In place of calculations or measurements, all entries below give a machine-learned model's estimate of what the named method would yield. Some random noise has been added.

In the ML-HSE06 description of a complex of a Pt-on-Ge substitution and a Pd-on-Si substitution in zinc-blende Si₀.₅Ge₀.₅ (ordered mixed crystal), the E_bind for neutral defects (> 0 is attractive) is about 0.77 eV.
We report the ML-HSE06 binding energy of the complex for neutral defects (isolated defects minus complex) for Be on Si's site next to Re on Si's site in zinc-blende SiGe (F-43m, an ordered alloy) as 0.47 eV.
The binding energy (positive if they attract) (between neutral defects) obtained with ML-HSE06 for the Mg_Ge-W_i complex in zinc-blende Si0.5Ge0.5 (F-43m, an ordered alloy) is about 2.55 eV.
For reference, the ML-HSE06 pairing energy (energy released on pairing) for neutral pair from neutral constituents for the Sc<sub>Si</sub>–Na<sub>i</sub> complex in diamond cubic Si (Fd-3m) is 1.87 eV.
The ML-HSE06 data give the binding energy for neutral defects (> 0 is attractive) for Ag on Si's site next to Sc on Ge's site in zinc-blende SiGe (F-43m, an ordered alloy) as about 1.9 eV.
Checked the ML-HSE06 complex binding energy (positive means attraction) for neutral defects for Cu_Ge-V_Ge in zinc blende Si0.5Ge0.5 (F-43m, ordered alloy) and got about 1.2 eV.
ML-HSE06 predicts the binding energy of the complex for neutral defects (energy cost of separating the pair) for the hafnium–scandium complex (Hf_Si–Sc_i) in zinc blende Si0.5Ge0.5 (alloy in an ordered configuration) to be 1.8 eV.
